Formula, Space group, System, Method, Remark, Result
BaSc2Si3O10, P21/m, "Zr_{Sc} defect, at the allowed chemical potentials that minimize its formation energy", ML-r²SCAN with HSE06 band edges, further charges may be stable, formation energy for EF in the middle of the band gap -0.56 eV
SrBS2, C2/m, "(110) slab, from the bulk band edges", ML-hybrid DFT (HSE06), -, valence band maximum below the vacuum level 4.89 eV
KCaIrH6, F-43m, -, ML-DFT (r2SCAN), -, electron effective mass m* 0.64 mₑ
Cu8Cd23GeSe32, P-42m, -, ML-HSEsol, -, estimated bandgap energy 0.00 eV
Hf3N4H, P4mm, (001) slab, ML-DFT (r2SCAN), -, specific surface energy 0.99 J m-2
PdAsF6, C2/m, -, ML-r²SCAN+rVV10, -, shear modulus G 12.4 GPa
S4At2O15, P1, -, ML-r²SCAN+rVV10, without LO-TO splitting, top zone-centre optical mode 1401 cm^-1
La5Ge7Pt3Au, P6/mmm, -, ML-DFT (r2SCAN), -, electron-phonon resistivity at 300 K 63 μΩ cm
amorphous Ge16As23Te8Se53, -, -, ML-r²SCAN with HSE06's shift, a learned potential made the glass; this method failed a lab check, estimated band gap energy by the Tauc method 1.44 eV
P8Se15O5, I4/mmm, -, ML-r²SCAN and PBEsol, -, electronic contribution to the dielectric constant 4.93
NaBeAs, P4/nmm, "Be and Na on each other's sites, charge: 0", ML-DFT (r2SCAN), -, E_f (close antisite pair) 3.18 eV
Ga4Sb3As, P-43m, "V_{Ga} defect, at the allowed chemical potentials that minimize its formation energy", ML-r²SCAN+rVV10 with HSE06 band edges, further charges may be stable, formation energy for EF in the middle of the band gap 2.08 eV
YPSe3S, P-1, "F_{Se} defect, at the allowed chemical potentials that minimize its formation energy", ML-r²SCAN+rVV10 with HSE06 band edges, further charges may be stable, formation energy for EF in the middle of the band gap 1.34 eV
"In0.5Al0.375Ga0.125As–GaAs heterointerface, pseudomorphic on GaAs(001)", -, -, ML-HSE06 + SOC, this method failed a lab check, valence-band offset (In0.5Al0.375Ga0.125As minus GaAs) -0.04 eV
MgBe7Si8P16, P-4, V_{Si} defect, ML-r²SCAN with HSE06 band edges, further charges may be stable, (+/0) thermodynamic transition level above the valence band edge 0.72 eV
a-Zr0.6Zn0.4O1.6/SiGe3, -, -, ML-r²SCAN with hybrid band edges, a learned potential made the glass; this method failed a lab check, conduction-edge offset (Zr0.6Zn0.4O1.6 minus SiGe3) 1.76 eV